Neural-network predictions:

Calculations on NiCuC (nickel copper carbide) (No. 164) with ML-HSE06 hybrid DFT yield a predicted band gap of 0.00 eV. With ML-r²SCAN with hybrid band edges, we obtain for amorphous P0.5Zr0.5O1.37N0.59 on GaN (remark: a learned potential made the glass; this method failed a lab check) an electron barrier of 2.00 eV.